Surrogate-model predictions

polar orthorhombic HfO2, first-neighbour pair formed by a vacant Hf site and one K atom in an interstitial position by estimated HSE06 (remark: shallow levels aren't counted) -> thermodynamic +1/-1 level above the valence band 1.46 eV